Fd-3m TiW(110) [bcc (110)] on F-43m ScSb(110)
functional: ML-r²SCAN+rVV10
remark: this method failed a lab check
work of separation: 2.50 J/m^2

Al8Ti3N12 in P31m
functional: ML-HSE06
predicted Eg: 2.29 eV

ZnAl2SnP4 in R3m
functional: ML-r²SCANh
remark: without LO-TO splitting
highest-frequency Γ mode without LO–TO splitting: 449 cm-1

YZn₃P₃ in P6₃/mmc, P interstitial
functional: ML-HSE06
remark: further charges may be stable
(0/1+) level relative to the valence band maximum: 0.32 eV

Cu₂BeSiSe₄ in Fddd
functional: ML-r²SCAN
E_form: -0.45 eV atom⁻¹

AgMg(110) coating on Mo₂N(101) (anti-anatase type)
functional: ML-r²SCAN+rVV10
remark: this method failed a lab check
work of separation: 2.29 J/m^2

BaCoBr4 in I41/amd, Se on Br's site
functional: ML-HSE06
remark: further charges may be stable
(1−/0) level relative to the valence band maximum: 2.00 eV

LaHfF₇ in P2₁, F interstitial
functional: ML-r²SCAN with HSE06 band edges
remark: further charges may be stable
(0/1+) level relative to the valence band maximum: 1.12 eV